Surrogate-model predictions

When a nearest-neighbor C_B–Ga_B pair in h-BN is calculated with surrogate DFT-HSE06 (remark: shallow levels aren't counted), the (0/+) thermodynamic transition level above the valence band edge is 3.71 eV.

We ran estimated DFT-HSE06 on a nearest-neighbor Ag_Zr–v_O pair in HfZrO4 (space group #7) (modeled as an ordered alloy) (remark: shallow levels aren't counted) and found that its (+/2+) thermodynamic transition level above the valence band edge is 0.49 eV.

We ran estimated DFT-HSE06 on As on O's site next to Ti on Ge's site in α-quartz GeO2 (space group P3121) (remark: shallow levels aren't counted) and found that its (+/2+) thermodynamic transition level above the valence band edge is 1.59 eV.

We ran estimated DFT-HSE06 on a nearest-neighbor Cd_Al–Mg_Al pair in alpha-Al2O3 (space group #167) (remark: shallow levels aren't counted) and found that its (2−/−) thermodynamic transition level above the valence band edge is 1.71 eV.

We ran ML-predicted DFT-HSE06 on a nearest-neighbor Cu_Ge–P_Ge pair in zincblende SiGe (modeled as an ordered alloy) (remark: shallow levels aren't counted) and found that its (2−/−) thermodynamic transition level above the valence band edge is 0.81 eV.

We ran ML-DFT-HSE06 on a nearest-neighbor Ca_Si–Ga_N pair in beta-Si3N4 (remark: shallow levels aren't counted) and found that its (−/0) thermodynamic transition level above the valence band edge is 2.91 eV.

We ran ML-estimated DFT-HSE06 on a nearest-neighbor Ga_C–C_i pair in cubic diamond (C) (remark: shallow levels aren't counted) and found that its (+/2+) thermodynamic transition level above the valence band edge is 0.71 eV.

We ran estimated DFT-HSE06 on C on O's site next to interstitial Ni in cubic Sc2O3 (space group Ia-3) (remark: shallow levels aren't counted) and found that its (2−/−) thermodynamic transition level above the valence band edge is 4.39 eV.

We ran ML-predicted DFT-HSE06 on a nearest-neighbor C_In–Sr_In pair in zincblende InP (remark: shallow levels aren't counted) and found that its (0/2+) thermodynamic transition level above the valence band edge is 0.01 eV.

We ran estimated DFT-HSE06 on a nearest-neighbor Pd_Si–Pt_Si pair in diamond cubic Si (space group #227) (remark: shallow levels aren't counted) and found that its (−/0) thermodynamic transition level above the valence band edge is 0.83 eV.

We ran surrogate DFT-HSE06 on Nb on Zr's site next to Nb on Zr's site in monoclinic ZrO2 (space group P21/c) (remark: shallow levels aren't counted) and found that its (−/0) thermodynamic transition level above the valence band edge is 4.4 eV.

We ran ML-predicted DFT-HSE06 on Li on Be's site next to Mg on Be's site in wurtzite BeO (space group P63mc) (remark: shallow levels aren't counted) and found that its (3−/−) thermodynamic transition level above the valence band edge is 9.38 eV.

When a nearest-neighbor Be_Al–Re_Al pair in w-AlN is calculated with ML-predicted DFT-HSE06 (remark: shallow levels aren't counted), the (2−/−) thermodynamic transition level above the valence band edge is 5.09 eV.

When a nearest-neighbor C_i–Co_i pair in monoclinic Ga2O3 is calculated with ML-DFT-HSE06 (remark: shallow levels aren't counted), the (2+/3+) thermodynamic transition level above the valence band edge is 2.13 eV.

When a nearest-neighbor Be_Hf–F_O pair in monoclinic HfO2 is calculated with estimated DFT-HSE06 (remark: shallow levels aren't counted), the (+/2+) thermodynamic transition level above the valence band edge is 0.44 eV.

When a nearest-neighbor Hf_In–Na_Ga pair in InGaZnO4 (space group #10) (modeled as an ordered alloy) is calculated with ML-DFT-HSE06 (remark: shallow levels aren't counted), the (0/+) thermodynamic transition level above the valence band edge is 0.48 eV.